Q: What does ML-r2SCAN+rVV10 give for Co2Cs2Mn3Sb2Se10 in Ibam?
A: The logarithmic volume derivative of the magnetic moment is 0.2.

Task: estimate the ML-r2SCAN+SOC result for BaSe in Fm-3m.
Answer: spin-splitting coefficient αCB 0.000 eV Å